Estimated by a model fitted to DFT

{"compound": "C2/m Ga2O3(100) on P4/nmm PbBrF(001)", "method": "estimated r²SCAN+rVV10", "work per unit area to separate the interface into two free surfaces [J m⁻²]": 0.32}
{"compound": "film of CoAl (110) on fluorite-structured SrF2 (110)", "method": "estimated r²SCAN+rVV10", "remark": "this method failed a lab check: a work of adhesion's change between two substrates", "reversible work per unit area to separate the interface into two free surfaces [J m⁻²]": 0.46}
{"compound": "orthorhombic PtF4 (010)/cubic Ar (111) stack", "method": "estimated r²SCAN+rVV10", "work per unit area to separate the interface into two free surfaces [J m⁻²]": 0.22}
{"compound": "cubic LaZn (110)/orthorhombic Ca2Al2O5 (010) stack", "method": "estimated r²SCAN+rVV10", "remark": "this method failed a lab check: work of separation", "work per unit area to separate the interface into two free surfaces [J m⁻²]": 1.85}
{"compound": "Fm-3m KH(100) on I-4m2 KGa3(112)", "method": "estimated r²SCAN+rVV10", "work per unit area to separate the interface into two free surfaces [J m⁻²]": 0.53}
{"compound": "CoAl(110) on Si3N4(0001) (α-silicon nitride structure)", "method": "estimated r²SCAN+rVV10", "remark": "this method failed its lab check", "reversible work per unit area to separate the interface into two free surfaces [J m⁻²]": 2.35}
{"compound": "tetragonal LaCuOSe (101)/orthorhombic BaBr2 (001) stack", "method": "estimated r²SCAN+rVV10", "work per unit area to separate the interface into two free surfaces [J m⁻²]": 0.57}
{"compound": "hexagonal Ta2GaC (0001)/orthorhombic YFeO3 (110) stack", "method": "estimated r²SCAN+rVV10", "remark": "this method failed a lab check: work of separation", "work per unit area to separate the interface into two free surfaces [J m⁻²]": 3.21}
{"compound": "cubic HoRh (110)/cubic Pd3Sn (110) stack", "method": "estimated r²SCAN+rVV10", "work per unit area to separate the interface into two free surfaces [J m⁻²]": 3.31}
{"compound": "cubic VTc (110)/cubic ScPd3 (100) stack", "method": "estimated r²SCAN+rVV10", "work per unit area to separate the interface into two free surfaces [J m⁻²]": 3.99}
{"compound": "cubic Ir (111)/cubic SrPd2 (111) stack", "method": "estimated r²SCAN+rVV10", "work per unit area to separate the interface into two free surfaces [J m⁻²]": 3}
{"compound": "cubic Fe3Al (100)/rhombohedral RbHoS2 (0001) stack", "method": "estimated r²SCAN+rVV10", "remark": "this method failed a lab check: work of separation", "work per unit area to separate the interface into two free surfaces [J m⁻²]": 0.29}
{"compound": "rhombohedral LaCuO3 (01-12)/cubic CsF (100) stack", "method": "estimated r²SCAN+rVV10", "remark": "this method failed a lab check: work of separation", "work per unit area to separate the interface into two free surfaces [J m⁻²]": 0.44}
{"compound": "film of Y (0001) on Al2O3 (0001) (corundum type)", "method": "estimated r²SCAN+rVV10", "remark": "this method failed a lab check: a work of adhesion's change between two substrates", "reversible work per unit area to separate the interface into two free surfaces [J m⁻²]": 2.07}
{"compound": "cubic MgAg (100)/rhombohedral SbI3 (10-11) stack", "method": "estimated r²SCAN+rVV10", "remark": "this method failed a lab check: work of separation", "work per unit area to separate the interface into two free surfaces [J m⁻²]": 1.45}
{"compound": "cubic CoSi2 (111)/hexagonal Sr (10-11) stack", "method": "estimated r²SCAN+rVV10", "work per unit area to separate the interface into two free surfaces [J m⁻²]": 2.23}